README: all listed values are machine-learned estimates of what the stated method would give and should not be cited as calculations or measurements. Some random noise has been added.

The segregation energy that ML-predicted r2SCAN assigns to B occupying one Ge site where Hf meets Ge(001) (remark: an idealized interface) is -0.4 eV.
In the ML-predicted r2SCAN description of Be(0001) on B-ended aluminium diboride-type TaB2(0001) with S at a coverage of 1/4 ML between them (remark: not checked against measurements), the interfacial work of separation is 0.05 J/m2.
Within the ML-predicted r2SCAN+rVV10 approximation, the interfacial work of separation for the interface between CuPd(110) and anti-anatase-type Mo2N(001) containing 5.5 atoms of Cl per square nanometre (remark: this method has passed no lab check, and failed one on pairs that react) takes the value 0.5 J/m2.
The value we adopt for the ML-predicted HSE06 binding energy of GaSb with an extra S atom between lattice sites sitting right next to substitutional Sn on the Ga site (remark: all defects neutral) is 0.9 eV.
This section concerns a complex of an interstitial Ru atom and As occupying one P site at nearest-neighbour separation in InP (F-43m), whose pair dissociation energy (energy needed to split the neutral pair into isolated neutral defects) in ML-predicted HSE06 is 0.3 eV.
At the ML-predicted r2SCAN level, the relaxed interfacial work of separation for a film of TiAl(101) on Ti-ended Mn5Si3-type Ti5Si3(0001) with 9.4 atoms of P per square nanometre at the interface (remark: not checked against measurements) is 2.75 J/m2.
Note on the 1NN complex of a single P atom replacing In with the Au_i defect in bixbyite In2O3: neutral binding energy (referenced to the two isolated neutral defects, positive if pairing is favoured) with ML-predicted HSE06 is 1.01 eV.
Turning to Te occupying one As site and a vacant B site side by side in BAs (F-43m), the ML-predicted HSE06 pairing energy (isolated neutral defects minus neutral pair, positive if bound) amounts to 2.31 eV.
ML-predicted r2SCAN+rVV10 predicts the relaxed separation work for the W(110)/tungsten carbide-type TaN(10-10) interface with an amount of Cr equivalent to 0.75 ML (remark: this method has passed no lab check, and failed one on pairs that react) to be about 4.02 J/m2.
In the ML-predicted r2SCAN description of a substitutional Ga atom at the boundary between Ge(110) and a film of LaRh2 (remark: an idealized interface), the interfacial segregation energy (energy at the preferred interface site, taking the semiconductor interior as zero) is -0.3 eV.
Turning to the Pt(111)/rutile-type RuO2(100) interface after the addition of 5.8e14 Cl atoms per square centimetre (remark: this method has passed no lab check, and failed one on pairs that react), the ML-predicted r2SCAN+rVV10 relaxed work of separation (cost per unit area of detaching the film, with the impurity on the more favourable face) amounts to about 0.8 J/m2.
ML-predicted r2SCAN relaxed work of separation (impurity left on the energetically preferred surface) for a film of W(110) on rock salt-type ZrC(001) with 5.7 atoms of F per square nanometre at the interface (remark: not checked against measurements): about 1.19 J/m2.
In this work, the binding energy for the V_Ge defect and interstitial Na on neighbouring sites in Ge (Fd-3m) (remark: all defects neutral) at the ML-predicted HSE06 level is about 1.0 eV.
In this work, the relaxed separation work for the Al(001)/rock salt-type VN(001) boundary decorated with a sheet density of 9.3e14 O atoms per cm² (remark: not checked against measurements) at the ML-predicted r2SCAN level is about 0.5 J/m2.
As for the W_i defect at the PdH/Si(111) interface (remark: an idealized interface), the solute segregation energy (energy with the dopant at its preferred interface site less that with it in the semiconductor) with ML-predicted r2SCAN comes out at about -1.86 eV.
For the Cu_i defect attached to the dopant-decorated vacancy SnV in Si (Fd-3m) (remark: all defects neutral), the ML-predicted HSE06 interstitial-to-cluster binding energy is 3.0 eV.
The neutral-pair binding energy for a defect pair in wurtzite ZnO with one Sr atom in place of a host Zn atom next to the Mn interstitial, according to ML-predicted HSE06, is 0.2 eV.
